{"compound": "ScTe (10-11)/In (101) interface", "method": "ML-r²SCAN+rVV10", "contact potential difference [eV]": -0.8}
{"compound": "δ-NbN (100)/Ta2Si (101) interface", "method": "ML-r²SCAN+rVV10", "contact potential difference [eV]": -0.8}
{"compound": "Ni3Sn4 (100)/TiGe2 (111) interface", "method": "ML-r²SCAN+rVV10", "contact potential difference [eV]": -0.1}
{"compound": "Na (110)/ZrN (100) interface", "method": "ML-r²SCAN+rVV10", "contact potential difference [eV]": 0.8}
{"compound": "Ag3Sn (100)/ZrSiS (001) interface, fit 2", "method": "ML-r²SCAN+rVV10", "contact potential difference [eV]": -0.2}
{"compound": "Pd20Te7 (01-12)/cubic TaN (100) interface, fit 2", "method": "ML-r²SCAN+rVV10", "contact potential difference [eV]": 1.7}
{"compound": "V3B4 (112)/TiGa3 (112) interface", "method": "ML-r²SCAN+rVV10", "contact potential difference [eV]": 0.6}
{"compound": "Fd-3m MgCu2(111) on Fm-3m CoSi2(110)", "method": "ML-r²SCAN+rVV10", "contact potential difference [eV]": -0.5}